In place of calculations or measurements, all entries below give a machine-learned model's estimate of what the named method would yield. Some random noise has been added.

The short answer is that the estimated HSE E_bind for neutral defects (isolated defects minus complex) for a defect pair of Br incorporated on the O sublattice and C incorporated on the Ga sublattice in beta-Ga2O3 is 0.3 eV.
Our estimated HSE estimate of the E_bind (energy cost of separating the pair) for neutral defects for interstitial Au next to interstitial S in cubic BAs (F-43m) is 1.82 eV.
If estimated HSE is used for W on Ga's site next to interstitial Ta in zinc-blende GaSb (F-43m), the resulting binding energy Eb (neutral pair from neutral constituents, positive means attraction) is about 1.8 eV.
The binding energy E_b (energy cost of separating the pair) for neutral pair from neutral constituents that estimated HSE assigns to Al substituting for Cu paired with a Hf interstitial defect in cuprite (red copper oxide) is 2.2 eV.
For a hydrogen interstitial defect adjacent to substitutional bismuth on the oxygen site (H_i–Bi_O) in baddeleyite (ZrO2), we find the estimated HSE binding energy Eb (energy released on pairing) for neutral defects to be 2.2 eV.
The estimated HSE value of the complex binding energy for neutral defects (energy cost of separating the pair) for a vacancy–Ta defect pair (V_Ga–Ta_i) in 3C-GaP is about 5.1 eV.
Q: What is the estimated HSE binding energy of the complex (neutral defects, positive = bound) for a vacancy of W next to Cl on Se's site in 2H-WSe2 (P63/mmc)? A: 1.3 eV.
With estimated HSE, the binding energy (positive if they attract) (between neutral defects) for interstitial C next to interstitial Ti in zinc-blende GaAs (F-43m) is 2.54 eV.
Turning to Bi on O's site next to interstitial Nb in wurtzite BeO (P63mc), the estimated HSE binding energy (positive if they attract) (between neutral defects) amounts to 6.0 eV.
